| formula | symmetry | functional | phonon-limited resistivity at 300 K [μΩ cm] |
|---|---|---|---|
| PaS₄ | P4/mcc | ML-PBEsol+SOC | 70 |
| YSe | Fm3̄m | ML-r2SCAN | 39 |
| TbThC | R3m | ML-r2SCAN | 54 |
| La₃Tl₃Cr₃P₂Se₇ | Pnma | ML-PBEsol | 157 |
| Sc4GeTe3 | Cmmm | ML-PBEsol+SOC | 31 |
| ZrCsSiP | P4/nmm | ML-r2SCAN | 33 |
| Pd₅AlTe | P4/mmm | ML-r2SCAN | 28 |
| U₂Mn₃Si₅ | P4/mnc | ML-r2SCAN | 137 |
| YPd₄CuSn₂ | R3̄m | ML-PBEsol+SOC | 23 |
| FePd₃ | C2 | ML-PBEsol | 7 |
| Co7Ni2B | Cmcm | ML-r2SCAN | 16 |
| Ni₂Pt₅Zn | Pbam | ML-PBEsol | 19 |
| Co₃CuN | Pm3̄m | ML-PBEsol | 38 |
| Ti3Co3Ga | Cmcm | ML-PBEsol | 82 |
| ScWC₂ | R3̄m | ML-r2SCAN | 60 |
| PrCr3C | Pm-3m | ML-r2SCAN | 57 |
| Ba₁₅Mg₅Al₂Ga₃ | C2/m | ML-PBEsol+SOC | 209 |
| Ag2PtMoTe6 | P-3 | ML-r2SCAN | 136 |
| PuSe₂ | P4/nmm | ML-PBEsol | 40 |
| Sm₄Pu₈CuPd₃ | P3̄m1 | ML-r2SCAN | 180 |
| Mg₃Al₆Cu₄Pd₂ | Cmmm | ML-r2SCAN | 9 |
| Y₅ZrScV₃Ru₁₀ | Cmc2₁ | ML-PBEsol | 21 |
| RuC₂ | Pnnm | ML-r2SCAN | 14 |
| Y₄Ti₅V₅C₄N₆ | C2/c | ML-r2SCAN | 65 |